Estimates for ideal, clean interfaces

{"formula": "Pb(001) on MgTiO3(10−14) (ilmenite structure)", "xc": "ML-estimated r2SCAN+rVV10", "remark": "this method failed a lab check: a work of adhesion's change between two substrates", "ideal work of separation [J/m2]": 0.4}
{"formula": "F-43m GaN(110) on F-43m ScNiBi(110)", "xc": "ML-estimated r2SCAN+rVV10", "ideal work of separation [J/m2]": 2}
{"formula": "Pa-3 PdAs2(111) on Fm-3m GeTe(111)", "xc": "ML-estimated r2SCAN+rVV10", "remark": "this method failed a lab check: work of separation", "ideal work of separation [J/m2]": 1.3}
{"formula": "P4/mbm Ta3B2(100) on I-42d SiO2(110)", "xc": "ML-estimated r2SCAN+rVV10", "remark": "this method failed a lab check: work of separation", "ideal work of separation [J/m2]": 2.3}